Surrogate-model predictions for known or invented materials:

Calculations on Sn3GaTi6Hf12Y2N24 (P4mm) with ML-PBEsol yield an estimated band gap of 0.00 eV.

Calculations on Li22H18Br2I2O8 (C2/m) with ML-r2SCAN+rVV10 yield an estimated band gap of 4.90 eV.

Calculations on Rh2NiNb2Ta5Sc8 (P4mm) with ML-r2SCAN yield an estimated band gap of 0.00 eV.

With ML-r2SCAN+rVV10, we obtain for C16H18FNO2 (C2) an estimated band gap of 3.84 eV.